Learned estimates of DFT results for possibly hypothetical materials (not calculations)

Crystal  Space group  Theory  Daylight through a 10 nm film [%]
LaYIr2As2O2  P4mm, no. 99  ML-DFT-r2SCAN  43.3
Mg2NiGe  P63/mmc, no. 194  ML-DFT-r2SCAN  23.2
Tb2Pr2Y4Te7  P4/nmm, no. 129  ML-r2SCAN+rVV10  70.5
LaPd2Au5  Pbam, no. 55  ML-DFT-r2SCAN  29.1
ZnTe2  C2/m, no. 12  ML-DFT-r2SCAN  32.4
Sb7Ag  P4/mmm  ML-DFT-r2SCAN  14.9
Zn3Ga10Ag6Pt  P-62m  ML-DFT-r2SCAN  15.3
CaAuIn2Al  I4mm, no. 107  ML-DFT-r2SCAN  17.1
SnTaIr6  P4/mmm, no. 123  ML-DFT-r2SCAN  12.2
LaNiZnAg2  Imm2  ML-DFT-r2SCAN  27.7
BaIr12B6  R-3m, no. 166  ML-DFT-r2SCAN  17.7
MgTa2Al4AgAu4  P4/mmm, no. 123  ML-DFT-r2SCAN  21.8
Y2CoLu3  I4/mmm  ML-DFT-r2SCAN  29.8
Ca5ZnSe4  I4/mmm, no. 139  ML-r2SCAN+rVV10  78.2
Zn2AgAl  Imm2, no. 44  ML-DFT-r2SCAN  13.6
SrPd2Zn9  I41/amd, no. 141  ML-DFT-r2SCAN  26.1